Estimates for ideal, clean interfaces

{"formula": "Pt2Si (101)/Y4C5 (100) stack", "xc": "ML-predicted r2SCAN+rVV10", "work per unit area to separate the interface into two free surfaces [J/m²]": 2.06}
{"formula": "Ir (100)/Cu2CdSiTe4 (001) stack", "xc": "ML-predicted r2SCAN+rVV10", "remark": "this method failed a lab check: work of separation", "work per unit area to separate the interface into two free surfaces [J/m²]": 2.73}
{"formula": "Cr(110) on LaScO3(010) (orthorhombic perovskite structure)", "xc": "ML-predicted r2SCAN+rVV10", "remark": "this method failed a lab check: a work of adhesion's change between two substrates", "reversible work per unit area to separate the interface into two free surfaces [J/m²]": 1.74}
{"formula": "PtSi (100)/cubic CdSe (110) stack", "xc": "ML-predicted r2SCAN+rVV10", "remark": "this method failed a lab check: work of separation", "work per unit area to separate the interface into two free surfaces [J/m²]": 1.47}
{"formula": "TaN (11-20) (P-6m2)/cubic GeTe (100) stack", "xc": "ML-predicted r2SCAN+rVV10", "remark": "this method failed a lab check: work of separation", "work per unit area to separate the interface into two free surfaces [J/m²]": 2.18}
{"formula": "Ti5Si3 (0001)/As (0001) stack", "xc": "ML-predicted r2SCAN+rVV10", "work per unit area to separate the interface into two free surfaces [J/m²]": 2.33}
{"formula": "ErMg (110)/Ni3Sn4 (100) stack", "xc": "ML-predicted r2SCAN+rVV10", "work per unit area to separate the interface into two free surfaces [J/m²]": 3.03}
{"formula": "Pd2B (101)/InF3 (11-20) stack", "xc": "ML-predicted r2SCAN+rVV10", "remark": "this method failed a lab check: work of separation", "work per unit area to separate the interface into two free surfaces [J/m²]": 0.55}
{"formula": "Nb2GaC (0001)/InS (101) stack", "xc": "ML-predicted r2SCAN+rVV10", "remark": "this method failed a lab check: work of separation", "work per unit area to separate the interface into two free surfaces [J/m²]": 3.33}
{"formula": "Cu2ZnSnS4 (001)/K3OI (100) stack", "xc": "ML-predicted r2SCAN+rVV10", "work per unit area to separate the interface into two free surfaces [J/m²]": 1.44}
{"formula": "SrPd5 (10-10)/TiSb2 (101) stack", "xc": "ML-predicted r2SCAN+rVV10", "work per unit area to separate the interface into two free surfaces [J/m²]": 3.03}
{"formula": "P-3m1 ZrTe2(0001) on Fm-3m Li2S(110)", "xc": "ML-predicted r2SCAN+rVV10", "remark": "this method failed a lab check: work of separation", "work per unit area to separate the interface into two free surfaces [J/m²]": 0.27}